Fm-3m Co2FeAl(100) on Fm-3m KCl(100), fit 2; ML-r2SCAN+rVV10 (remark: this method failed a lab check); work per unit area to separate the interface into two free surfaces 0.43 J m⁻²
cubic BaTe(100) deposited on hexagonal BN(0001); ML-r2SCAN+rVV10 (remark: this method failed a lab check); work per unit area to separate the interface into two free surfaces 0.31 J m⁻²
I-42d CuAlTe2(110) on Cmc21 SrBi2Ta2O9(110); ML-r2SCAN+rVV10 (remark: this method failed a lab check); work per unit area to separate the interface into two free surfaces 1.01 J m⁻²
B1 HoAs(100) deposited on cubic BaZrO3(100); ML-r2SCAN+rVV10 (remark: this method failed a lab check); work per unit area to separate the interface into two free surfaces 1.53 J m⁻²
orthorhombic BaCl2(001) deposited on tetragonal BaMoO4(001); ML-r2SCAN+rVV10 (remark: this method failed a lab check); work per unit area to separate the interface into two free surfaces 0.56 J m⁻²
cubic Na2S(110) deposited on monoclinic YTaO4(11-1); ML-r2SCAN+rVV10 (remark: this method failed a lab check); work per unit area to separate the interface into two free surfaces 0.77 J m⁻²
trigonal SnS2(0001) deposited on orthorhombic Ag3PSe4(110); ML-r2SCAN+rVV10 (remark: this method failed a lab check); work per unit area to separate the interface into two free surfaces 0.21 J m⁻²
tetragonal RbAlF4(100) deposited on cubic TaN(100); ML-r2SCAN+rVV10 (remark: this method failed a lab check); work per unit area to separate the interface into two free surfaces 0.66 J m⁻²
tetragonal TaO2(100) deposited on orthorhombic perovskite NaMgF3(010); ML-r2SCAN+rVV10 (remark: this method failed a lab check); work per unit area to separate the interface into two free surfaces 1.08 J m⁻²
monoclinic ZnSiO3(100) deposited on cubic BaF2(111); ML-r2SCAN+rVV10 (remark: this method failed a lab check); work per unit area to separate the interface into two free surfaces 0.89 J m⁻²
Pbcm PbO(100) on Fddd RuAl2(111); ML-r2SCAN+rVV10 (remark: this method failed a lab check); work per unit area to separate the interface into two free surfaces 0.66 J m⁻²
Os3As(0001) (P6322) deposited on hexagonal BN(0001); ML-r2SCAN+rVV10 (remark: this method failed a lab check); work per unit area to separate the interface into two free surfaces 0.42 J m⁻²